Properties predicted by machine learning for real and hypothetical materials (not first-principles results).

ML-r²SCAN gives Sc4CN (space group #10) a permittivity at 633 nm (ε2) of 8.2.
ML-r²SCAN gives YPtAu5 (space group #51) a permittivity at 633 nm (ε2) of 16.8.
ML-r²SCAN gives YIrCuGe2 (space group I-4m2) a permittivity at 633 nm (ε2) of 11.1.
ML-r²SCAN predicts that CoRhGaSi (space group P2/c) has a permittivity at 633 nm (ε2) of 15.6.
ML-r²SCAN predicts that La2MnIr4Ge3 (space group #115) has a permittivity at 633 nm (ε2) of 17.8.
ML-r²SCAN predicts that BaPd2In5 (space group #71) has a permittivity at 633 nm (ε2) of 19.2.
ML-r²SCAN predicts that CaCeZn4 (space group #47) has a permittivity at 633 nm (ε2) of 13.1.
ML-r²SCAN predicts that ZnV2Fe (space group #65) has a permittivity at 633 nm (ε2) of 27.6.
ML-r²SCAN gives Ta2Pd2In (space group #136) a permittivity at 633 nm (ε2) of 27.7.
ML-r²SCAN gives BaY2Ag3 (space group P4/mmm) a permittivity at 633 nm (ε2) of 6.8.
ML-r²SCAN predicts that Ca2Au3Ga4Ge (space group P-4m2) has a permittivity at 633 nm (ε2) of 16.5.
ML-r²SCAN gives TaV4Mo5Ir2 (space group #121) a permittivity at 633 nm (ε2) of 36.7.
ML-r²SCAN predicts that Sr2Ir3AgZn4 (space group #160) has a permittivity at 633 nm (ε2) of 20.1.
ML-r²SCAN predicts that Fe2Ni8Pd (space group #12) has a permittivity at 633 nm (ε2) of 26.4.
ML-r²SCAN gives Ba7Ag4Au (space group #8) a permittivity at 633 nm (ε2) of 7.0.
ML-r²SCAN predicts that Ti6RuAs2 (space group #189) has a permittivity at 633 nm (ε2) of 23.1.
ML-r²SCAN gives Nb4TiC5 (space group #71) a permittivity at 633 nm (ε2) of 8.5.
ML-r²SCAN gives IrPd2Ag (space group #166) a permittivity at 633 nm (ε2) of 21.2.
ML-r²SCAN predicts that La3Se8 (space group #148) has a permittivity at 633 nm (ε2) of 2.8.
ML-r²SCAN gives La6Pd2Ge (space group #12) a permittivity at 633 nm (ε2) of 19.8.
ML-r²SCAN predicts that Sr2Ca3Rh2 (space group #12) has a permittivity at 633 nm (ε2) of 12.9.
ML-r²SCAN predicts that YbTi7In6As2Rh (space group #194) has a permittivity at 633 nm (ε2) of 20.0.
ML-r²SCAN gives Au3Ag2Bi (space group #63) a permittivity at 633 nm (ε2) of 18.9.
ML-r²SCAN+rVV10 predicts that SrPt2Bi4 (space group #136) has a permittivity at 633 nm (ε2) of 22.2.